Surrogate-model predictions

crystal & space group & system & functional & result \\
\hline
BeO & P63mc & Ti migration by the interstitial mechanism, wurtzite, charge 0 & ML-estimated r2SCAN & migration barrier 1.33 eV \\
fluorite CaF2 & - & Re_Ca bound to a nearest-neighbour Ca vacancy carrying total charge 0 & ML-predicted r2SCAN & activation energy for migration 2.74 eV \\